Machine-learning estimates, not calculations

Crystal; Theory; Remark; Result
Al(111) on Mo2C(111) (ζ-Fe2N structure); estimated r2SCAN+rVV10; this method has passed no lab check, and failed one on pairs that react; interfacial cleavage energy 3.28 J/m²
Pm-3m SrMnO3(110) on Fm-3m CaF2(110); estimated r2SCAN+rVV10; -; work of separation (WoS) 0.96 J/m²
Cmcm Fe3Al2Si4(021) on P63/mmc Ti(10-10); estimated r2SCAN+rVV10; -; work of separation (WoS) 4.57 J/m²
Ag(001) on CaWO4(112) (scheelite structure); estimated r2SCAN+rVV10; this method failed a lab check: a work of adhesion's change between two substrates; interfacial cleavage energy 0.62 J/m²
Pnma CaSnO3(010) on R-3m Al4C3(0001); estimated r2SCAN+rVV10; -; work of separation (WoS) 1.75 J/m²
P63mc ZnO(10-10) on Pnma Cs2S(001); estimated r2SCAN+rVV10; -; work of separation (WoS) 0.73 J/m²
P63/mmc MnAs(10-10)/I222 Ag2BaSnSe4(010); estimated r2SCAN+rVV10; this method failed a lab check: work of separation; work of separation (WoS) 0.75 J/m²
Ba(110)–rock salt-structured NaF(110) interface; estimated r2SCAN+rVV10; this method failed a lab check: a work of adhesion's change between two substrates; interfacial cleavage energy 0.54 J/m²
Pm-3m MgAu(111)/Cmcm AgCuS(001); estimated r2SCAN+rVV10; this method failed a lab check: work of separation; work of separation (WoS) 2.02 J/m²
R-3m Ba2NF(10-14)/C2/c CaGa4O7(110); estimated r2SCAN+rVV10; -; work of separation (WoS) 1.65 J/m²
Pm-3m ZrRu(100) on Pnma Ca2Si(100); estimated r2SCAN+rVV10; this method failed a lab check: work of separation; work of separation (WoS) 2.53 J/m²
P4/mbm Hf3Si2(100)/Pbca HfO2(010); estimated r2SCAN+rVV10; this method failed a lab check: work of separation; work of separation (WoS) 2.64 J/m²
R-3m MoB2(01-12) on Fm-3m TaN(100); estimated r2SCAN+rVV10; -; work of separation (WoS) 3.58 J/m²
P-3m1 Ta2C(01-11)/Fm-3m GeTe(100); estimated r2SCAN+rVV10; this method failed a lab check: work of separation; work of separation (WoS) 2.15 J/m²
I4/mmm Y2BiO2(001) on I4/mcm RbN3(001); estimated r2SCAN+rVV10; this method failed a lab check: work of separation; work of separation (WoS) 0.85 J/m²
Fm-3m SrO(100) on Fd-3m ZnGa2O4(100); estimated r2SCAN+rVV10; -; work of separation (WoS) 1.18 J/m²
Fm-3m ThSe(100) on P63/mmc YSF(10-10); estimated r2SCAN+rVV10; this method failed a lab check: work of separation; work of separation (WoS) 0.55 J/m²
Sr(111)–orthorhombic perovskite-structured LaScO3(100) interface; estimated r2SCAN+rVV10; this method failed a lab check: a work of adhesion's change between two substrates; interfacial cleavage energy 0.84 J/m²
P-62m TaN(11-20)/Fm-3m HoTe(100); estimated r2SCAN+rVV10; -; work of separation (WoS) 1.72 J/m²
K(110) on ScPO4(100) (zircon structure); estimated r2SCAN+rVV10; this method failed a lab check: a work of adhesion's change between two substrates; interfacial cleavage energy 0.67 J/m²
Ga(010)–B-terminated aluminium diboride-structured ScB2(11−21) interface; estimated r2SCAN+rVV10; this method has passed no lab check, and failed one on pairs that react; interfacial cleavage energy 2.5 J/m²
Pm-3m NbO(110)/P42/mnm GeO2(100); estimated r2SCAN+rVV10; this method failed a lab check: work of separation; work of separation (WoS) 1.85 J/m²
Pm-3m NdZn(111)/R-3m KLaO2(10-14); estimated r2SCAN+rVV10; this method failed a lab check: work of separation; work of separation (WoS) 0.97 J/m²
P-31m Ta2N(11-2-1) on P4/mbm Nb3B2(111); estimated r2SCAN+rVV10; -; work of separation (WoS) 5.07 J/m²